# Learned estimates of DFT results for real and hypothetical materials

We ran ML-DFT (r2SCAN) on Ca2Rh3GaAl4 [P-4m2] and found that its plasma frequency is 4.61 eV.